| compound | space group | theory | optical constant n at 589 nm |
|---|---|---|---|
| monoclinic ordered GaHg3B2Te1.5Se3S1.5 | C2 | ML-r2SCAN shifted to the HSE06 gap | 3.55 |
| Na2Mn(SO4)2·2H2O | P21/c | ML-r2SCAN+U shifted to the HSE06 gap | 1.57 |
| V3WS6 | P6322 | ML-r2SCAN shifted to the HSE06 gap | 4.24 |
| orthorhombic FrH2AsO4 | Fdd2 | ML-r2SCAN shifted to the HSE06 gap | 1.61 |
| trigonal Lu2O2S | P-3m1 | ML-r2SCAN shifted to the HSE06 gap | 2.23 |
| monoclinic palladium lead oxide PdPbO4 | C2/m | ML-r2SCAN+rVV10 shifted to the HSE06 gap | 2.81 |
| monoclinic C8H6Au2I2N2 | P21/c | ML-r2SCAN+rVV10 shifted to the HSE06 gap | 2.17 |
| MgGeBr4 | C2/m | ML-r2SCAN+rVV10 shifted to the HSE06 gap | 2.26 |